Estimated by a model fitted to DFT

Calculations on ScGe2 (021) deposited on NaRhO2 (10-14) with ML-r²SCAN+rVV10 (remark: this method failed a lab check: work of separation) yield a work of separation of 1.7 J/m².

With ML-r²SCAN+rVV10, we obtain for Sc3InN (100) deposited on TaTe4 (110) a work of separation of 2.2 J/m².

With ML-r²SCAN+rVV10, we obtain for Pnma Cr3C2(001) on Pm-3m FeRh(110) a work of separation of 4.6 J/m².

With ML-r²SCAN+rVV10, we obtain for Au (111) deposited on Ti3O (10-10) a work of separation of 3.4 J/m².